Machine-learning estimates, not calculations

crystal  method  remark  work of separation [J m⁻²]
film of cubic VTc(110) on cubic Li2Se(110)  estimated r2SCAN+rVV10  this method failed a lab check: work of separation  1.56
film of cubic PdSb2(111) on trigonal Mg4Ta2O9(0001)  estimated r2SCAN+rVV10  this method failed a lab check: work of separation  0.86